crystal, space group, theory, remark, result
K0.5Ag0.5TaO3/strontium germanate heterostructure (substrate: NaNbO3(001)), -, an ML model of a dielectric-dependent hybrid + SOC, this method failed a lab check, electron barrier from the first layer into the second -1.38 eV
diiron boride (001) (I4/mcm) contact on zinc fluoride (100) (P4_2/mnm), -, ML-r2SCAN+rVV10 with HSE06 band edges, this method failed a lab check, electron barrier 1.67 eV
CaO3, "C2/m, no. 12", ML-r2SCAN+U+rVV10, -, estimated band gap 1.98 eV
AcSiBO5, P3121, ML-r²SCAN, -, hole mass 1.87 m_e
YCu4Si2 (101), "P4_2/mnm, no. 136", an ML model of the study of adsorption in HSE06+D4 (starting from r2SCAN+rVV10's structures), -, adsorption energy of O by HSE06+D4 -1.21 eV
β-In0.25Ga1.75O3/β-AlGaO3 heterostructure (substrate: β-Al0.5In0.25Ga1.25O3(010)), -, an ML model of a dielectric-dependent hybrid + SOC, this method failed a lab check, hole barrier from the first layer into the second -0.04 eV
copper gallium diselenide (101) (I-42d)/dimolybdenum carbide (111) (Pbcn) interface, -, ML-r2SCAN+rVV10, this method failed a lab check, work of separation 2.45 J/m²
lanthanum yttrium oxide (100) (Pnma)/platinum dioxide (110) (Pnnm) heterojunction, -, ML-r2SCAN+rVV10 with HSE06 band edges, -, valence offset (film less substrate) -0.86 eV
CsBaAu2Te4, I4mm, ML-r2SCAN+rVV10, -, shear modulus 14.4 GPa
Se67Zn28Ge5 glass, -, ML-r²SCAN, a learned potential made the glass, static dielectric constant 11.0
TcSeCl homobilayer, -, ML-r2SCAN+rVV10, this method failed a lab check, work of separation 0.285 J/m²
UCoSb2 (101), "P4/nmm, no. 129", ML-RPBE, -, adsorption energy of C by RPBE 2.70 eV